{"formula": "(1 0 0) PtY2Zn surface", "sg": "I4/mmm", "xc": "ML-BEEF-vdW, on RPBE's structures", "BEEF-vdW-computed energy of adsorption for CH3 [eV]": 0.25}
{"formula": "amorphous Sr–Si–Sc–O (20.5 at.% Sr, 11.7 at.% Si, 9.6 at.% Sc and 58.2 at.% O)", "xc": "ML-HSE06", "remark": "a learned potential made the glass", "estimated band gap including tail states [eV]": 5.06}